Calculated results with some random noise added

Calculations on the indium-magnesium pair (In_Ga–Mg_Ga) in wurtzite GaN (P6₃mc) with approximate HSE yield an E_bind for Fermi level in the middle of the gap (energy released on pairing) of -0.14 eV.
With approximate HSE, we obtain for the aluminum-lanthanum pair (Al_Hf–La_Hf) in ferroelectric orthorhombic HfO₂ an E_bind for Fermi level at the conduction band minimum (energy released on pairing) of 0.47 eV.
Calculations on Li on Zn's site next to a vacancy of Zn in InGaZnO4 (P2/m) (an ordered alloy) with approximate HSE yield an E_bind for (Li_Zn–V_Zn)′′′ formed from Li_Zn′ + V_Zn′′ (energy released on pairing) of -1.11 eV.
Calculations on the titanium-yttrium pair (Ti_Hf–Y_Zr) in ordered Hf₀.₅Zr₀.₅O₂ (Pc) (long-range-ordered alloy) with approximate HSE (remark: the host may rearrange around Ti_Hf–Y_Zr(+1)) yield a (0/+1) thermodynamic transition level below the conduction band edge of 4.47 eV.
With approximate HSE, we obtain for the indium-vacancy pair (In_Ga–V_O) in β-Ga₂O₃ an E_bind for Fermi level at the conduction band minimum (energy released on pairing) of 0.35 eV.
With approximate HSE, we obtain for the vacancy-hydrogen pair (V_Mg–Hᵢ) in MgO (Fm3̄m) an E_bind for (V_Mg–Hᵢ)′ formed from V_Mg′′ + Hᵢ• (energy released on pairing) of 2.76 eV.
Calculations on diffusion of tellurium-site phosphorus via tellurium vacancies in ZnTe (F4̄3m) (zinc-blende, charge state -1) with approximate r²SCAN yield a ΔEm for 3D migration of 2.22 eV.
Calculations on the oxygen-phosphorus pair (O_C–P_C) in 4H-SiC (P6₃mc) with approximate HSE yield an E_bind for (O_C–P_C)••• formed from O_C•• + P_C• (energy released on pairing) of -0.89 eV.